Values estimated by a neural network for known or invented materials (not first-principles results).

formula	functional	remark	threshold shift [V]
amorphous SiO2/HfO2 with an oxide layer of 75% Nd and 25% Hg	ML-r2SCAN	a learned potential made the glass; this method failed a lab check; the HfO2 is largely crystalline	-0.759